Crystal & Symmetry & Method & r.m.s. Fermi speed [×10⁵ m/s] \\
\hline
Cu6PtPbSe6 & #25 & ML-r2SCAN+rVV10 & 3.48 \\
Y3ZrAl3Ca2 & #189 & ML-DFT (r2SCAN) & 2.38 \\
Ag10Ge40Ir9Rh6 & #65 & ML-DFT (r2SCAN) & 4.54 \\
IrPt2Cu6 & C2/m & ML-DFT (r2SCAN) & 4.32 \\
Pd8AuSb2 & #12 & ML-DFT (r2SCAN) & 5.42 \\
La15Ag2Te5Rh3 & #107 & ML-r2SCAN+rVV10 & 2.30 \\
Mg4Ag2Ge & #166 & ML-DFT (r2SCAN) & 9.4 \\
ScPd2Ga & #194 & ML-DFT (r2SCAN) & 4.97 \\